BaGeSi in P2₁3, carriers: holes | ML-HSE06 with spin-orbit coupling where it matters, averaged at 300 K, over all directions | average effective mass of holes with the HSE06 hybrid functional: 0.211 mₑ
C₁₄H₁₈BrClN₂ in P1̄ | ML-r2SCAN+rVV10 | hole effective mass: 9.1 mₑ